README: all listed values are machine-learned estimates of what the stated method would give and should not be cited as calculations or measurements. Some random noise has been added.

Next is an extra W atom between lattice sites at the interface that Si(110) forms with Ni2Ga3 (remark: an idealized interface), where ML-predicted r2SCAN puts the best-site segregation energy at -2.5 eV.
The short answer is that the ML-predicted HSE06 interstitial detachment energy (cost of moving the added interstitial far from the cluster, all species neutral) for an extra Ti atom between lattice sites bound to a vacant site bordered by four Al in substitutional positions in Ge (Fd-3m) is 2.09 eV.
The ML-predicted r2SCAN interface segregation energy for Pt at an interstitial site where Pt2Ge meets Si(001) (remark: an idealized interface) is -2.4 eV.
Q: What is the ML-predicted r2SCAN minimum segregation energy (interface minus semiconductor interior, at the most favourable site) for the Co (hcp)/Si(001) heterointerface hosting one Ti atom in an interstitial position (remark: an idealized interface)? A: -1.22 eV.
Our ML-predicted HSE06 estimate of the defect binding energy (pair and separate parts all uncharged, positive means bound) for one Na atom in place of a host Ge atom and an interstitial N atom side by side in SiGe, ordered as zinc blende (the real alloy is random) is 2.3 eV.
For one Hf atom in an interstitial position and a single Bi atom replacing Se in adjacent positions in the bulk 2H-WSe2 lattice, ML-predicted HSE06 gives the pair dissociation energy (energy needed to split the neutral pair into isolated neutral defects) as 0.9 eV.
